Output of a DFT surrogate for possibly hypothetical materials:

When Zn(NH3)2Br2 [C2/m] is calculated with ML-r²SCAN+rVV10 shifted to the HSE06 gap, the absorption coefficient at 589 nm from direct transitions is 0.0 per μm. When LaGaOS2 [Pbcm] is calculated with ML-r²SCAN shifted to the HSE06 gap, the absorption coefficient at 589 nm from direct transitions is 0.0 per μm. We ran ML-r²SCAN shifted to the HSE06 gap on Ra7Ba25O32 [Pm-3m] and found that its absorption coefficient at 589 nm from direct transitions is 0.0 per μm. When K2Ni3O4 [Fmmm] is calculated with ML-r²SCAN+rVV10 shifted to the HSE06 gap, the absorption coefficient at 589 nm from direct transitions is 0.0 per μm. We ran ML-r²SCAN+rVV10 shifted to the HSE06 gap on K2Si2S5 [C2/c] and found that its absorption coefficient at 589 nm from direct transitions is 0.0 per μm. When Gd10Cu7BiTe7O14 [C2/m] is calculated with ML-r²SCAN shifted to the HSE06 gap, the absorption coefficient at 589 nm from direct transitions is 2.6 per μm. We ran ML-r²SCAN+rVV10 shifted to the HSE06 gap on Rb4LiIn2CuBi4 [Ibam] and found that its absorption coefficient at 589 nm from direct transitions is 30.6 per μm. We ran ML-r²SCAN shifted to the HSE06 gap on SnErAuSe3 [P2_1/c] and found that its absorption coefficient at 589 nm from direct transitions is 12.4 per μm. We ran ML-r²SCAN+rVV10 shifted to the HSE06 gap on Na3Te4WI3Cl18 [P4mm] and found that its absorption coefficient at 589 nm from direct transitions is 1.2 per μm. When GaBiP2S8 [P222] is calculated with ML-r²SCAN+rVV10 shifted to the HSE06 gap, the absorption coefficient at 589 nm from direct transitions is 0.0 per μm. We ran ML-r²SCAN shifted to the HSE06 gap with spin–orbit coupling on Rb4AgGaBi2 [C2/m] and found that its absorption coefficient at 589 nm from direct transitions is 31.8 per μm. When KBaTaO4 [I4mm] is calculated with ML-r²SCAN shifted to the HSE06 gap, the absorption coefficient at 589 nm from direct transitions is 0.0 per μm. We ran ML-r²SCAN shifted to the HSE06 gap on Na4SbGaO6 [C2] and found that its absorption coefficient at 589 nm from direct transitions is 0.0 per μm. We ran ML-r²SCAN shifted to the HSE06 gap on YN [P63mc] and found that its absorption coefficient at 589 nm from direct transitions is 0.0 per μm. When Rb2AgTiF6 [Immm] is calculated with ML-r²SCAN+U shifted to the HSE06 gap, the absorption coefficient at 589 nm from direct transitions is 0.0 per μm. We ran ML-r²SCAN+rVV10 shifted to the HSE06 gap on RbNbBr6 [R-3m] and found that its absorption coefficient at 589 nm from direct transitions is 2.2 per μm. We ran ML-r²SCAN+rVV10 shifted to the HSE06 gap on C11H12AgBrN2 [P-1] and found that its absorption coefficient at 589 nm from direct transitions is 0.0 per μm. We ran ML-r²SCAN+rVV10 shifted to the HSE06 gap on Ti2H4AgN5O5 [Cc] and found that its absorption coefficient at 589 nm from direct transitions is 0.0 per μm. We ran ML-r²SCAN+rVV10 shifted to the HSE06 gap on Ca2HgCl6 [C2/m] and found that its absorption coefficient at 589 nm from direct transitions is 0.0 per μm. When KYCsBP2O9 [P1] is calculated with ML-r²SCAN shifted to the HSE06 gap, the absorption coefficient at 589 nm from direct transitions is 0.0 per μm. When Po6Pb6Se5S18 [P1] is calculated with ML-r²SCAN shifted to the HSE06 gap, the absorption coefficient at 589 nm from direct transitions is 7.4 per μm. We ran ML-r²SCAN shifted to the HSE06 gap on Ni2(BO3)F [Pnma] and found that its absorption coefficient at 589 nm from direct transitions is 0.0 per μm. When C17H13ClN2OS [P-1] is calculated with ML-r²SCAN+rVV10 shifted to the HSE06 gap, the absorption coefficient at 589 nm from direct transitions is 0.0 per μm. When LiCr2Cl2F4 [C2] is calculated with ML-r²SCAN+U shifted to the HSE06 gap, the absorption coefficient at 589 nm from direct transitions is 0.0 per μm.